Estimated by a model fitted to DFT

Q: What does ML-estimated r²SCAN+rVV10 give for C2/m Hf2Te(001) on I4/mmm TiAl3(001)?
A: The work per unit area to separate the interface into two free surfaces is 2.05 J m⁻².

Task: estimate the ML-estimated r²SCAN+rVV10 result for rhombohedral sodium lutetium sulfide (10$\bar{1}$4) on tetragonal AlInP$_{2}$ (001) [zincblende (100)].
Answer: work per unit area to separate the interface into two free surfaces 0.93 J m⁻²

Q: What does ML-estimated r²SCAN+rVV10 give for K(110) on In2O3(11−20) (corundum structure) (remark: this method failed a lab check: a work of adhesion's change between two substrates)?
A: The reversible work per unit area to separate the interface into two free surfaces is 1.12 J m⁻².

Q: What does ML-estimated r²SCAN+rVV10 give for cubic calcium fluoride (110) on monoclinic hexaindium heptasulfide (101)?
A: The work per unit area to separate the interface into two free surfaces is 0.43 J m⁻².

Task: estimate the ML-estimated r²SCAN+rVV10 result for P63/mmc Ru(0001) on R-3c Cr2O3(0001) (remark: this method failed a lab check: work of separation).
Answer: work per unit area to separate the interface into two free surfaces 1.82 J m⁻²

Q: What does ML-estimated r²SCAN+rVV10 give for hcp erbium (10$\bar{1}$0) on trigonal CaZn$_{2}$P$_{2}$ (0001) (remark: this method failed a lab check: work of separation)?
A: The work per unit area to separate the interface into two free surfaces is 2.36 J m⁻².

Q: What does ML-estimated r²SCAN+rVV10 give for L12 trinickel silicide (110) on D03 triiron silicide (111)?
A: The work per unit area to separate the interface into two free surfaces is 5.33 J m⁻².

Task: estimate the ML-estimated r²SCAN+rVV10 result for rhombohedral boron (11$\bar{2}$0) on orthorhombic phosphorus pentoxide (100).
Answer: work per unit area to separate the interface into two free surfaces 1.25 J m⁻²